Estimates from a network trained on simulations for materials that may not exist (not calculations).

monocalcium gallate (P41212) by ML-r2SCAN -> ε∞ 3.4
AgHO3Pu (P21/m) by ML-HSE06 -> ε∞ 4.5
IrNiO6Te (P42nm) by ML-PBEsol+U -> ε∞ 9
KSrNb2O6F (Immm) by ML-r2SCAN -> ε∞ 3.8
CeLiS2 (R-3m) by ML-r²SCAN+rVV10 and HSE06 -> ε∞ 5.0
AlInSe3TeZn (P1) by ML-HSE06 -> ε∞ 6.5
BInO8V2 (P21) by ML-r²SCANh -> ε∞ 3.6
K2PbCl4·H2O (Pnma) by ML-HSE06 -> ε∞ 2.9
MoO5Zn2 (P-1) by ML-r²SCANh -> ε∞ 3.8
AlN4ScSr3 (Pnna) by ML-HSE06, on the structure from r²SCAN -> ε∞ (HSE06) 5.1
Rb2NaInP2 (Ibam) by ML-HSE06 -> ε∞ 5.8
Mg3O7Pb2 (P1) by ML-r2SCAN -> ε∞ 4.7
C7H7N3O (P21/c) by ML-r2SCAN -> ε_elec from r2SCAN 3.0
yttrium gallium garnet (YGG) by ML-r²SCANh -> ε∞ 3.7
YbGeN2 (I-42d) by ML-r²SCAN and r²SCAN+rVV10 -> ε∞ 8
Co2O6ScY (P31m) by ML-r2SCAN -> ε∞ 6.6